Surrogate-model predictions

With ML-estimated r²SCAN+rVV10, we obtain for Fm-3m Al(100) on Pmmm KAuO2(010) (remark: this method failed a lab check: work of separation) an ideal work of separation of 0.25 J/m2.
Calculations on hexagonal NbAu2(10-11)/titanium disilicide (001) [Cmcm] with ML-estimated r²SCAN+rVV10 yield an ideal work of separation of 3.13 J/m2.